# Approximate values from a learned model for known or invented materials

crystal	method	unrelaxed work of separation [J/m²]
GaSe monolayer/Ru(11-20) interface	ML-r2SCAN+rVV10	1.56
BiOI monolayer/Au(100) interface	ML-r2SCAN+rVV10	0.48
WSi2N4 monolayer/NiSi2(111) interface	ML-r2SCAN+rVV10	0.32
Bi2Te3 monolayer/TiN(110) interface	ML-r2SCAN+rVV10	1.44
BiOBr monolayer/Sb(0001) interface	ML-r2SCAN+rVV10	0.24
ZrSe2 monolayer/Au(100) interface	ML-r2SCAN+rVV10	0.75
Bi2Te3 monolayer/Y(10-10) interface	ML-r2SCAN+rVV10	4.31
monolayer ZrSe2 on Rh(100)	ML-r2SCAN+rVV10	1.70
Bi2Te3 monolayer/Zn(10-10) interface	ML-r2SCAN+rVV10	0.42
monolayer phosphorene on Mo(110)	ML-r2SCAN+rVV10	4.83
SnSe monolayer/PdBi2 interface	ML-r2SCAN+rVV10	0.46
PtS2 monolayer/Cu(111) interface	ML-r2SCAN+rVV10	1.34
InSe monolayer/HfN(100) interface	ML-r2SCAN+rVV10	2.21
PtSe2 monolayer/RuAl(110) interface	ML-r2SCAN+rVV10	1.81
MoS2 monolayer/Pt(110) interface	ML-r2SCAN+rVV10	1.75
BiOI monolayer/NbN(100) interface	ML-r2SCAN+rVV10	0.69
WSe2 monolayer/Cu(110) interface	ML-r2SCAN+rVV10	0.89
antimonene monolayer/VTe2 interface	ML-r2SCAN+rVV10	0.24
monolayer SnS2 on WSi2(110)	ML-r2SCAN+rVV10	3.17
monolayer MoSSe (S side down) on Nb2CS2	ML-r2SCAN+rVV10	0.35
h-BN monolayer/Pt(111) interface	ML-r2SCAN+rVV10	0.49
phosphorene monolayer/ZrSiSe interface	ML-r2SCAN+rVV10	0.30
MoSe2 monolayer/Cu(110) interface	ML-r2SCAN+rVV10	1.01
PbI2 monolayer/Ni(100) interface	ML-r2SCAN+rVV10	1.82